A fitted model's guesses (not simulated directly)

When Sc2Ni3CuAs4 (P-4m2, No. 115) is calculated with ML-r2SCAN, the intensity reflection coefficient at 650 nm is 52.8 %.